Compound	Space group	System	Method	Remark	Result
Ba₂Ag₂Te₃	R3̄m	carriers: electrons	ML-HSE06 with spin-orbit coupling where it matters, over all directions	-	effective mass of electrons 0.3 m0
U7TaN15	Amm2	-	ML-r²SCAN	-	bulk modulus 215 GPa
La₂AsO	R3̄m	-	ML-r²SCAN	-	bulk modulus 87 GPa
amorphous SiO₂–HfO₂ dielectric stack incorporating an interlayer of phosphorus oxide	-	-	ML-r²SCAN	a learned potential made the glass; this method failed a lab check; the HfO2 is largely crystalline	threshold voltage shift -0.48 V
Sr₃SnS₄	P4/mmm	-	ML-r2SCAN+rVV10	-	directionally averaged lattice thermal conductivity κ_l at 300 K for a monoisotopic composition (Peierls–Boltzmann equation, r2SCAN) 3.0 W/(m K)
PbRuIrBr₆	P312	-	ML-r²SCAN	-	effective mass of electrons 4 m0
Ba2CuPoO6	Fm-3m	neutral O vacancy, O-rich	ML-r²SCAN	-	defect formation enthalpy ΔH_f 0.9 eV
LaBi(100) on a SrO(100) substrate	-	-	ML-r2SCAN+rVV10	this method failed a lab check	work of separation 0.6 J/m^2
Pd (palladium)	Fm3̄m	Zn in dilute solid solution	ML-r²SCAN	-	enthalpy of solution from the pure element -1.5 eV
AuAg₈Ir₄	C2/m	-	ML-r²SCAN	-	intraband plasma frequency 4.2 eV
BaCrBr₅(110)	P2₁2₁2₁	from the bulk band edges	ML-r2SCAN+U	-	ionization potential (IP) 7.1 eV
ZnₓCd₁₋ₓSe (x = 0.25)–InₓAl₁₋ₓAs (x = 0.5) heterointerface, (001) orientation, at the in-plane lattice constant of InP	-	-	ML-HSE06 + SOC	this method failed a lab check	conduction-band edge of the second layer above that of the first layer 0.5 eV
Zn(0001) on Y2Si2O7(110) (thortveitite structure)	-	-	ML-r2SCAN+rVV10 with HSE06 band edges	-	barrier height Φ_Bn 2.4 eV
TbAuIn	P-62m	-	ML-r²SCAN	-	ΔE_f -0.9 eV atom⁻¹
Ga(010) on Ca-terminated orthorhombic perovskite-type CaZrO₃(010)	-	-	ML-r2SCAN+rVV10 with HSE06 band edges	-	barrier height Φ_Bn 1.6 eV
La₂Np₃Ge₉Ru₂W₂₁(130)	Cmm2	-	ML-PBEsol	-	WF 4.0 eV